Estimates for ideal, clean interfaces

copper(111) (Fm-3m) grown on Sr3As4(010) (Fdd2)
functional: ML-estimated r²SCAN+rVV10
remark: this method failed a lab check: work of separation
interface separation energy: 1.26 J/m²

sodium sulfide (110) (Fm-3m) grown on cesium lead chloride (110) (Pm-3m)
functional: ML-estimated r²SCAN+rVV10
interface separation energy: 0.49 J/m²

gadolinium titanate (110) (Fd-3m) grown on gadolinium aluminate (100) (Pnma)
functional: ML-estimated r²SCAN+rVV10
interface separation energy: 1.33 J/m²

lanthanum monotelluride (100) (Fm-3m) grown on tungsten monoboride (112) (I41/amd)
functional: ML-estimated r²SCAN+rVV10
interface separation energy: 2.05 J/m²